Every entry in this file is a machine-learned estimate of what the listed functional would return, not a calculated or measured result. Some random noise has been added.

Here the pair binding energy (> 0 is attractive) for neutral defects for a vacancy of Zn next to interstitial O in InGaZnO4 (P2/m, an ordered alloy) is given by ML-estimated HSE06 as 1.95 eV.
Based on ML-estimated r²SCAN, the work of adhesion (energy per area to part the interface into relaxed surfaces, leaving the impurity where the energy is lower) for the Ag(001)/TaSi2(0001) (C40 type) interface after the addition of O at an areal density of 10.2 nm^-2 (remark: not checked against measurements) is estimated at 0.39 J/m^2.
With ML-estimated HSE06, the binding energy (positive if they attract) (between neutral defects) for Sb_O–Ag_i in bromellite (beryllia) is about 4.2 eV.
[ML-estimated HSE06] The binding energy (positive if they attract) (between neutral defects) for substitutional Ca on the Si site next to substitutional B on the Si site (Ca$_{\mathrm{Si}}$–B$_{\mathrm{Si}}$) in zinc-blende Si$_{0.5}$Ge$_{0.5}$ (F$\bar{4}$3m, no. 216, alloy in an ordered configuration) is about 0.60 eV.
The ML-estimated HSE06 incremental binding energy (separate cluster and interstitial minus the combined complex, all neutral) for the complex formed when one vanadium atom in an interstitial position joins a cluster of one Sb substituted next to a vacancy in diamond cubic Si (Fd-3m, #227) is 2.3 eV.
Result for a defect pair of vanadium at an interstitial site and Br at the O position in anatase (titanium dioxide), ML-estimated HSE06 level, complex binding energy (neutral pair from neutral constituents, > 0 is attractive): -0.6 eV.
Here the pair binding energy for neutral pair from neutral constituents (energy cost of separating the pair) for Br on O's site next to P on O's site in rutile TiO2 (P42/mnm) is given by ML-estimated HSE06 as 1.62 eV.
The ML-estimated r²SCAN+rVV10 functional places the work of separation after relaxation for the NiAl(110)/TaN(110) (rock salt structure) stack with a sheet density of 3.7e14 B atoms per cm² between the layers (remark: this method has passed no lab check, and failed one on pairs that react) at 3.49 J/m^2.
Q: What is the ML-estimated HSE06 binding energy for neutral defects (positive means attraction) for Ag substituting for Si neighboring Ga substituting for Ge (Ag(Si)–Ga(Ge)) in zinc-blende GeSi (ordered arrangement of the alloy atoms)? A: 0.52 eV.
System: a Na atom occupying a Si lattice site complexed with a Zr atom occupying a Si lattice site (Na_Si–Zr_Si) in zinc-blende Si0.5Ge0.5 (compositionally ordered alloy); functional: ML-estimated HSE06; binding energy (positive if they attract) (between neutral defects): 2.13 eV.
The ML-estimated HSE06 functional places the binding energy E_b (isolated defects minus complex) for neutral defects for Co replacing Ga next to S replacing O in monoclinic InGaZnO₄ (P2/m, no. 10, compositionally ordered alloy) at 0.67 eV.
In this work, the binding energy Eb (neutral pair from neutral constituents, positive if bound) for Pd on Si's site next to interstitial Na in diamond cubic Si (Fd-3m) at the ML-estimated HSE06 level is 1.1 eV.
The ML-estimated r²SCAN value of the segregation energy (final minus initial energy as the dopant leaves the semiconductor interior for the best interface site) for the Mg-on-Si substitution at the Si(100) face beneath a layer of a-Ba0.8La0.2O1.1 (remark: an idealized interface; a learned potential made the glass) is -2.8 eV.
The short answer is that the ML-estimated HSE06 binding energy (neutral defects, positive = bound) for a Ga–F defect pair (Ga_B–F_i) in h-BN is 1.9 eV.
Result for an extra N atom between lattice sites located at the SiGe(100)/IrO2 boundary (remark: an idealized interface), ML-estimated r²SCAN level, segregation energy (minimum dopant energy over interface sites minus its energy within the semiconductor): -1.9 eV.
If ML-estimated r²SCAN is used for an interface holding an amount of H equivalent to 1/3 ML between Pd(001) and PbF2(111) (fluorite type) (remark: not checked against measurements), the resulting interfacial work of separation (both surfaces relaxed, impurity retained by the one that binds it more strongly) is about 0.3 J/m^2.
The table lists the ML-estimated HSE06 Eb (energy released on pairing) for neutral pair from neutral constituents for the Co-H pair (Co_Si–H_i) in zinc-blende Si0.5Ge0.5 (an ordered alloy) as 1.8 eV.
